Formula & Method & Remark & Ideal work of separation [J/m^2] \\
\hline
hexagonal nickel arsenide (10-10) on top of orthorhombic lead zirconate (001) & ML-r2SCAN+rVV10 & this method failed a lab check & 0.74 \\
orthorhombic platinum silicide (101) on top of tetragonal lithium cyanamide (100) & ML-r2SCAN+rVV10 & this method failed a lab check & 0.71 \\
cubic Laves phase PrPt2(100) on top of half-Heusler TmNiSb(100) & ML-r2SCAN+rVV10 & this method failed a lab check & 2.52 \\
hexagonal SrIn2P2(0001) on top of β-ZrMo2O8(20-1) & ML-r2SCAN+rVV10 & this method failed a lab check & 1.16 \\
Pnma Ca2Si(100) on Cmcm CrB(111) & ML-r2SCAN+rVV10 & this method failed a lab check & 1.90 \\
cubic LuMg(100) on top of orthorhombic Ba3P4(010) & ML-r2SCAN+rVV10 & this method failed a lab check & 1.88 \\
I4/mcm Ta2Si(101) on Pm-3m NdHg(111) & ML-r2SCAN+rVV10 & this method failed a lab check & 2.81 \\
cubic lithium chloride (100) on top of titanium disilicide (010) (Fddd), fit 4 & ML-r2SCAN+rVV10 & this method failed a lab check & 0.42 \\